ML-r2SCAN meta-GGA predicts that PbSbSeSF (space group #12) has a ΔEf of -1.02 eV atom⁻¹. ML-r2SCAN meta-GGA predicts that Ba8TaP3N12 (space group #4) has a hole eff. mass of 4.7 m_e.